Machine-learning estimates, not calculations

Within estimated r²SCAN+rVV10, vanadium nitride (100) grown on dicobalt silicide (001) is found to have a work of separation of 2.5 J/m².

I41/amd YSi2(103) on P-62m Pd2Ge(10-10) was studied in estimated r²SCAN+rVV10, where its work of separation equals 2.63 J/m².

Pt2Ge(10-11) grown on indium(I) iodide (010) was studied in estimated r²SCAN+rVV10 (remark: this method failed a lab check: work of separation), where its work of separation equals 1.2 J/m².

holmium monotelluride (100) grown on MgCu2(100) was studied in estimated r²SCAN+rVV10, where its work of separation equals 1.5 J/m².

Within estimated r²SCAN+rVV10, Fm-3m Rb2TeCl6(111) on P63/mmc InSe(0001) is found to have a work of separation of 0.21 J/m².

Within estimated r²SCAN+rVV10, Hf2Te(100) grown on dimolybdenum boride (101) is found to have a work of separation of 2.86 J/m².

sodium telluride (110) grown on ruthenium diantimonide (110) was studied in estimated r²SCAN+rVV10, where its work of separation equals 0.51 J/m².

Within estimated r²SCAN+rVV10, I4/mcm Zr2Ni(110) on P42/mnm TiO2(101) (remark: this method failed a lab check: work of separation) is found to have a work of separation of 3.3 J/m².

Within estimated r²SCAN+rVV10, CsS(011) grown on Ag2BaGeS4(110) is found to have a work of separation of 0.47 J/m².

CuAl(11-2) grown on copper aluminum diselenide (101) was studied in estimated r²SCAN+rVV10 (remark: this method failed a lab check: work of separation), where its work of separation equals 1.33 J/m².

platinum(100) grown on tantalum diboride (0001) was studied in estimated r²SCAN+rVV10, where its work of separation equals 6.71 J/m².

Within estimated r²SCAN+rVV10, tin(101) grown on yttrium oxyfluoride (0001) (remark: this method failed a lab check: work of separation) is found to have a work of separation of 0.29 J/m².